Neural-network predictions for possibly hypothetical materials:

We ran ML-r2SCAN meta-GGA on Au2InSn3 (space group No. 72) and found that its estimated bandgap energy is 0.0 eV.

When CaAsI (space group P21/m) is calculated with ML-r2SCAN+rVV10, the estimated bandgap energy is 0.0 eV.

When BiCs3SbY (space group No. 49) is calculated with ML-r2SCAN meta-GGA, the estimated bandgap energy is 1.0 eV.

We ran ML-r2SCAN meta-GGA on Cu3MnPd2 (space group No. 70) and found that its estimated bandgap energy is 0.0 eV.

When Al7Ir5Mo3Ni14Sb7 (space group No. 107) is calculated with ML-r2SCAN meta-GGA, the estimated bandgap energy is 0.0 eV.

When tetrabromosilane (SiBr4) (space group No. 14) is calculated with ML-r2SCAN+rVV10, the estimated bandgap energy is 4.7 eV.

We ran ML-r2SCAN+rVV10 on CaBr2·4H2O (space group No. 2) and found that its estimated bandgap energy is 5.0 eV.

When BeNd2O4 (space group No. 33) is calculated with ML-r2SCAN meta-GGA (remark: 4f levels left out), the estimated bandgap energy is 4.5 eV.

We ran ML-r2SCAN meta-GGA on AgIn4Sn5 (space group P63/mmc) and found that its estimated bandgap energy is 0.0 eV.

We ran ML-r2SCAN+rVV10 on In2Mg12O39Sb12 (space group No. 11) and found that its estimated bandgap energy is 1.6 eV.

When Rh2ScZn3 (space group No. 3) is calculated with ML-r2SCAN meta-GGA, the estimated bandgap energy is 0.0 eV.

When Sc6AlSn (space group P4/mmm) is calculated with ML-r2SCAN meta-GGA, the estimated bandgap energy is 0.0 eV.

We ran ML-r2SCAN meta-GGA on Co3Cr3Pt6Rh13Sn3 (space group No. 147) and found that its estimated bandgap energy is 0.0 eV.

We ran ML-TASK on HNTi (space group No. 11) and found that its estimated bandgap energy is 0.5 eV.

When FeCo2Ni8 (space group C2/m) is calculated with ML-r2SCAN meta-GGA, the estimated bandgap energy is 0.0 eV.

We ran ML-r2SCAN+U on Ba2CeMnO5 (space group No. 35) and found that its estimated bandgap energy is 1.2 eV.

When NbSe2Ta9Te12 (space group No. 139) is calculated with ML-DFT-LDA, the estimated bandgap energy is 0.0 eV.

When RuSe2 (space group Pa-3) is calculated with ML-r2SCAN+rVV10, the estimated bandgap energy is 0.4 eV.

We ran ML-r2SCAN meta-GGA on CaPdIn3 (space group Pnma) and found that its estimated bandgap energy is 0.0 eV.

When titanium sesquisulfide (Ti2S3) (space group No. 163) is calculated with ML-r2SCAN meta-GGA, the estimated bandgap energy is 0.0 eV.

When Y6PtSi2 (space group P-62m) is calculated with ML-r2SCAN meta-GGA, the estimated bandgap energy is 0.0 eV.

We ran ML-r2SCAN meta-GGA on AgAuCuMg (space group No. 51) and found that its estimated bandgap energy is 0.0 eV.

When C3Ta5 (space group No. 166) is calculated with ML-r2SCAN meta-GGA, the estimated bandgap energy is 0.0 eV.

We ran ML-r2SCAN meta-GGA on Hf2MoAl3 (space group Cmmm) and found that its estimated bandgap energy is 0.0 eV.